Estimates from a network trained on simulations (not calculations)

Compound & Theory & Remark & Conduction band offset (second layer relative to the first layer) [eV] \\
\hline
Al0.8125Ga0.1875As/Si0.75Ge0.25 on Si0.95Ge0.05(110) & ML-HSE06 + spin-orbit coupling & this method failed a lab check & 0.0 \\
Al0.125Ga0.875As0.625P0.375/Al0.375Ga0.625As0.625P0.375 on GaAs0.75P0.25(001) & ML-HSE06 + spin-orbit coupling & this method failed a lab check & 0.0 \\
In$_{0.8125}$Ga$_{0.1875}$As$_{0.6875}$P$_{0.3125}$/ZnTe$_{0.5}$S$_{0.5}$ interface on GaSb(001) & ML-HSE06 + spin-orbit coupling & this method failed a lab check & 0.9 \\
ZnTe/In0.5625Al0.4375As0.75Sb0.25 on In0.9375Al0.0625As(001) & ML-HSE06 + spin-orbit coupling & this method failed a lab check & -1.0 \\